The numbers that follow are not calculations or measurements: all are machine-learned estimates of what the specified method would give. Some random noise has been added.

Evaluating the pair binding strength (energy by which the neutral pair lies below its separate neutral constituents) for Be on the Si sublattice as a nearest neighbour of one F atom in an interstitial position in SiGe (F-43m) with surrogate HSE06 gives 1.6 eV.
For reference, the surrogate HSE06 neutral binding energy (referenced to the two isolated neutral defects, positive if pairing is favoured) for one S atom in an interstitial position next to vanadium at a site normally held by Si in SiGe, ordered as zinc blende (the real alloy is random) is 2.0 eV.
Evaluating the neutral complex binding energy for Al on the Ge sublattice directly beside a single S atom replacing Ge in SiGe with surrogate HSE06 gives about 1.0 eV.
The neutral binding energy (referenced to the two isolated neutral defects, positive if pairing is favoured) obtained with surrogate HSE06 for an extra Co atom between lattice sites directly beside the Na_i defect in Ge (Fd-3m) is about 1.3 eV.
The surrogate HSE06 result for the defect-defect binding energy of one Ag atom in place of a host Si atom and a single Cu atom replacing Si side by side in SiGe (remark: all defects neutral) is 0.1 eV.
With the surrogate HSE06 functional, the neutral-pair binding energy for the nearest-neighbour pair of interstitial vanadium and Ba occupying one Si site in SiGe, ordered as zinc blende (the real alloy is random) works out to 2.3 eV.
Evaluating the pair dissociation energy (energy needed to split the neutral pair into isolated neutral defects) for a defect pair in germanium with one Ba atom in place of a host Ge atom next to substitutional Ga with surrogate HSE06 gives 0.72 eV.
In the surrogate HSE06 description of interstitial W bound to the vacancy-dopant cluster BeV in Ge, the neutral-interstitial binding energy is about 2.9 eV.
For the total binding energy (energy released on assembling the neutral cluster from isolated neutral defects) for a complex of one vacancy and one Al and one Sn on adjoining lattice sites in germanium, the surrogate HSE06 value is 1.1 eV.
Surrogate HSE06 | Si containing the Au interstitial attached to a cluster of one Bi substituted next to a vacancy | neutral-interstitial binding energy | 4.50 eV
[surrogate HSE06] The neutral binding energy (referenced to the two isolated neutral defects, positive if pairing is favoured) for vanadium substituting for Ge as a nearest neighbour of one S atom in place of a host Ge atom in SiGe (F-43m) is 1.16 eV.
For reference, the surrogate HSE06 attachment energy (one extra neutral interstitial joining a neutral cluster, positive if bound) for the defect in germanium made by adding C at an interstitial site to a vacant site bordered by two Ga in substitutional positions is 4.8 eV.
For the defect in germanium made by adding an extra Zn atom between lattice sites to the P4V complex, the interstitial trapping energy (energy before capture minus energy after, neutral charge states throughout) at the surrogate HSE06 level of theory is 4.0 eV.
With surrogate HSE06, the interstitial detachment energy (cost of moving the added interstitial far from the cluster, all species neutral) for an interstitial H atom attached to a vacancy decorated with one P on adjacent substitutional sites in Si (Fd-3m) is 2.7 eV.
The table lists the surrogate HSE06 pair stabilization energy (energy saved by combining two neutral defects into a neutral complex) for the nearest-neighbour pair of the Mn-on-Si substitution and Zr substituting for Si in SiGe, ordered as zinc blende (the real alloy is random) as 0.5 eV.
